Fr2Si2H7 (space group R3) by ML-DD-RSH-CAM → estimated band gap 4.68 eV
ScInTe₃ (space group R3m, No. 160) by ML-DD-RSH-CAM with spin-orbit coupling → estimated band gap 1.04 eV
MgHg3S4 (space group P-4m2) by ML-HSE06 → estimated band gap 1.27 eV
BeSiO₃ (space group R3c, No. 161) by ML-GW (G₀W₀@r²SCAN) → estimated band gap 9.84 eV
Rb2OsCl4F2 (space group I4/mmm) by ML-HSE06 → estimated band gap 2.21 eV
CeBi₃Se₆ (space group Fddd, No. 70) by an ML model of an optimally tuned hybrid with spin-orbit coupling → estimated band gap 1.05 eV
MnCrTe₄ (space group P2/m, No. 10) by ML-HSE06 → estimated band gap 0.00 eV
CaZnAsCl (space group R3̄m, No. 166) by ML-HSE06 → estimated band gap 1.79 eV
ZnScAlZrN₄ (space group R3m, No. 160) by ML-HSE06 → estimated band gap 2.56 eV
ordered KTl₇Te₀.₅Se₃.₅ (space group Cmme, No. 67) by ML-HSE06 → estimated band gap 0.65 eV
CH₅ClNO₃PZn (space group P2₁/c, No. 14) by ML-HSE06 → estimated band gap 6.55 eV
Al₃Hf₄O₁₂F (space group R3, No. 146) by ML-HSE06 → estimated band gap 6.67 eV